Estimated by a model fitted to DFT

wurtzite gallium(III) nitride (P6_3mc, #186), (Sr_Ga–Sr_Ga) defect complex by estimated HSE06 (remark: shallow levels aren't counted) => E_CBM - E(0/1-) 2.43 eV
4H-silicon carbide, (Ga_C–N_i) defect complex by ML-predicted HSE06 => complex binding energy (EF = Ev + Eg/2, positive if bound) 0.79 eV
m-hafnia, (Lu_Hf–Re_Hf) defect complex by ML-HSE06 => complex binding energy (Fermi level at the host's own trapped hole's level, positive if bound) 0.23 eV
monoclinic zirconium dioxide, (Cd_Zr–Ge_Zr) defect complex by estimated HSE06 (remark: shallow levels aren't counted) => E(0/1-) - E_VBM 1.3 eV
silicon-I, (K_Si–C_i) defect complex by ML-HSE06 => complex binding energy (K_Si[0] + C_i[0] ⇌ (K_Si-C_i)[0], positive if bound) 1.74 eV
α-Al2O3 (R-3c), Be on Al's site next to a vacancy of Al by ML-predicted HSE06 (remark: shallow levels aren't counted) => E(2-/3-) - E_VBM 2.18 eV
BN (boron nitride) (F-43m, #216), (Ga_B–V_B) defect complex by surrogate HSE06 => complex binding energy (neutral defects, positive if bound) 0.65 eV